ML estimates (not first-principles results):

- Al0.73Si0.27OxNy glass (N/(N+O) = 0.4): ML-r2SCAN (remark: a learned potential made the glass) ε(0) 8.7
- Ti0.53Te0.47O2 glass: ML-r2SCAN (remark: a learned potential made the glass) ε(0) 25.0